# A fitted model's guesses for real and hypothetical materials (not first-principles results)

When largely disordered Hf3Al on amorphous HfSiO4 is calculated with ML-r²SCAN (remark: a learned potential made the glass; this method failed a lab check), the eWF is 3.87 eV.
When the ZnCdSe (50% Zn)/CdSe interface grown on In$_{0.25}$Ga$_{0.75}$As(001) is calculated with ML-HSE06+SOC (remark: this method failed a lab check), the conduction band offset E$_{c}$(CdSe) − E$_{c}$(Zn$_{0.5}$Cd$_{0.5}$Se) is -0.35 eV.
When orthorhombic ZrAlZn$_{4}$Cu$_{2}$ (Pbam, orthorhombic) is calculated with ML-r²SCAN, the room-temperature resistivity is 18.0 μΩ-cm.
When monoclinic Mg$_{12}$Zn$_{2}$Si$_{2}$Bi$_{6}$As$_{3}$P$_{3}$ (C2, monoclinic) is calculated with ML-r²SCAN, the heat of formation is -0.40 eV per atom.
When the monoclinic La$_{3}$BiO$_{6}$ (120) surface (P2$_{1}$/c, monoclinic) is calculated with ML-r2SCAN+rVV10, the surface energy σ is 0.82 J/m2.
We ran ML-r²SCAN on amorphous TiO₂-doped SiO₂ (12 mol% TiO₂) (remark: a learned potential made the glass) and found that its estimated bandgap energy with band tails included is 4.03 eV.
When amorphous Ge42S50Te8 is calculated with ML-r2SCAN+rVV10 (remark: a learned potential made the glass), the formation energy E$_{f}$ is -0.18 eV per atom.
When crystalline Ta$_{3}$ZrN$_{4}$/a-ZrO$_{2}$, with 2 O/nm² at the interface is calculated with ML-r²SCAN (remark: a learned potential made the glass), the unrelaxed work of separation is 3.78 J/m2.
When O-site F in hexagonal ScGaO$_{3}$ (P6$_{3}$/mmc, hexagonal) (at the chemical potential limit most favorable to the defect) is calculated with ML-r2SCAN with HSE06 band edges (remark: further charges may be stable), the formation energy with the Fermi level at midgap is -0.56 eV.
We ran ML-r²SCAN on trigonal Cu$_{12}$Ni$_{9}$Te$_{11}$S$_{4}$ (P312, trigonal) and found that its estimated E$_{gap}$ is 0.00 eV.
We ran ML-r²SCAN on monoclinic Sc$_{6}$As$_{3}$SeS$_{2}$ (C2/m, monoclinic) and found that its heat of formation is -1.84 eV per atom.
When melt-quenched amorphous In$_{15.8}$Sn$_{11.9}$Zr$_{8.3}$O$_{64}$ is calculated with ML-r2SCAN+rVV10 (remark: a learned potential made the glass), the density is 6.41 g/cm³.